Estimates for ideal, clean interfaces

compound & theory & remark & work of separation [J/m^2] \\
\hline
film of cubic LaRu2(111) on cubic aluminum(100) & estimated r2SCAN+rVV10 & - & 2.8 \\
film of orthorhombic Nb3B4(101) on cubic nickel monoaluminide (110) & estimated r2SCAN+rVV10 & - & 3.55 \\
film of orthorhombic scandium monosilicide (010) on cubic manganese selenide (100) & estimated r2SCAN+rVV10 & this method failed a lab check: work of separation & 1.87 \\
film of rhombohedral gallium oxide (0001) on hexagonal BaAgP(0001) & estimated r2SCAN+rVV10 & - & 1.28 \\
I41/amd YSi2(001) on P-3m1 TiSe2(0001) & estimated r2SCAN+rVV10 & - & 0.45 \\
film of orthorhombic Nb2B3(010) on cubic MgPd(100) & estimated r2SCAN+rVV10 & - & 4.57 \\
film of tetragonal zirconium dihydride (101) on orthorhombic platinum monogermanide (011) & estimated r2SCAN+rVV10 & - & 2.25 \\
Pbcm TlF(100) on R-3c Ga2O3(01-12) & estimated r2SCAN+rVV10 & - & 0.53 \\
film of rhombohedral bismuth(01-12) on orthorhombic platinum digermanide (110) & estimated r2SCAN+rVV10 & - & 0.78 \\
Fm-3m InTe(100) on Fm-3m NdN(100) & estimated r2SCAN+rVV10 & this method failed a lab check: work of separation & 0.92 \\
Rh(111) on Ti2N(110) (anti-rutile structure) & estimated r2SCAN+rVV10 & this method has passed no lab check, and failed one on pairs that react & 4.57 \\
film of monoclinic yttrium disilicate (110) on tetragonal lanthanum oxyfluoride (100) & estimated r2SCAN+rVV10 & - & 1.53 \\